ML-r2SCAN gives a Zr2Pd/InAlAs2(001) Schottky contact an interfacial energy per unit area (γ_int) of -0.22 J/m2. ML-r2SCAN predicts that a RhSn2/Ga2AsP(001) Schottky contact has an interfacial energy per unit area (γ_int) of 0.95 J/m2. ML-r2SCAN gives a Zr3In/InGaP2(001) Schottky contact an interfacial energy per unit area (γ_int) of -0.92 J/m2. ML-r2SCAN gives a MgAu/BP(001) Schottky contact an interfacial energy per unit area (γ_int) of 1.05 J/m2. ML-r2SCAN gives a PtSi/O-terminated diamond(111) Schottky contact an interfacial energy per unit area (γ_int) of -4.16 J/m2. ML-r2SCAN predicts that a V3Pt/GaAs(100) Schottky contact has an interfacial energy per unit area (γ_int) of 1.02 J/m2. ML-r2SCAN gives AuGa on Ge(001) an interfacial energy per unit area (γ_int) of 0.70 J/m2. ML-r2SCAN predicts that an YZn12/4H-SiC(000-1) Schottky contact has an interfacial energy per unit area (γ_int) of 1.86 J/m2. ML-r2SCAN predicts that Hf on 3C-SiC(110) has an interfacial energy per unit area (γ_int) of 0.55 J/m2. ML-r2SCAN predicts that LaSi2 on ZnO(000-1) has an interfacial energy per unit area (γ_int) of -4.02 J/m2. ML-r2SCAN gives a BeCu/Ge(100) Schottky contact an interfacial energy per unit area (γ_int) of 1.27 J/m2. ML-r2SCAN gives a NiGe/F-terminated diamond(110) Schottky contact an interfacial energy per unit area (γ_int) of -3.35 J/m2. ML-r2SCAN predicts that Au5Sn on InAlP2(001) has an interfacial energy per unit area (γ_int) of 0.27 J/m2. ML-r2SCAN predicts that a MoNi3/β-Ga2O3(-201) Schottky contact has an interfacial energy per unit area (γ_int) of 2.06 J/m2. ML-r2SCAN predicts that a Fe3Ge/SiGe(100) Schottky contact has an interfacial energy per unit area (γ_int) of 2.17 J/m2. ML-r2SCAN predicts that a LaTe/GaSb(100) Schottky contact has an interfacial energy per unit area (γ_int) of 0.01 J/m2. ML-r2SCAN predicts that PtGa2 on α-Ga2O3(11-20) has an interfacial energy per unit area (γ_int) of 1.18 J/m2. ML-r2SCAN gives a Cr2AlC/diamond(100) Schottky contact an interfacial energy per unit area (γ_int) of 3.58 J/m2. ML-r2SCAN gives ScGa on InP(110) an interfacial energy per unit area (γ_int) of -0.76 J/m2. ML-r2SCAN predicts that a Lu5Si3/Si(100) Schottky contact, with segregated Te has an interfacial energy per unit area (γ_int) of 0.70 J/m2. ML-r2SCAN predicts that a HfH2/CdSe(0001) Schottky contact has an interfacial energy per unit area (γ_int) of 0.00 J/m2. ML-r2SCAN gives a MoNi4/4H-SiC(0001) Schottky contact an interfacial energy per unit area (γ_int) of 1.20 J/m2. ML-r2SCAN gives a RhSi/β-Ga2O3(100) Schottky contact an interfacial energy per unit area (γ_int) of 1.16 J/m2. ML-r2SCAN predicts that a ScCo/AlN(0001) Schottky contact has an interfacial energy per unit area (γ_int) of 1.83 J/m2. ML-r2SCAN predicts that NiP on GaSb(110) has an interfacial energy per unit area (γ_int) of 0.91 J/m2. ML-r2SCAN gives a Ru/Ga2AsP(001) Schottky contact an interfacial energy per unit area (γ_int) of 1.22 J/m2. ML-r2SCAN predicts that a VSi2/Ga2AsP(001) Schottky contact has an interfacial energy per unit area (γ_int) of 1.63 J/m2. ML-r2SCAN predicts that a Ti3SiC2/AlAs(001) Schottky contact has an interfacial energy per unit area (γ_int) of -0.43 J/m2. ML-r2SCAN gives an Er2Pt/AlGaAs2(110) Schottky contact an interfacial energy per unit area (γ_int) of -0.65 J/m2. ML-r2SCAN predicts that an IrSn/ZnS(110) Schottky contact has an interfacial energy per unit area (γ_int) of 1.09 J/m2. ML-r2SCAN gives a BePd/Ge(111) Schottky contact an interfacial energy per unit area (γ_int) of 0.62 J/m2. ML-r2SCAN predicts that a TiGa3/BeTe(110) Schottky contact has an interfacial energy per unit area (γ_int) of 1.07 J/m2.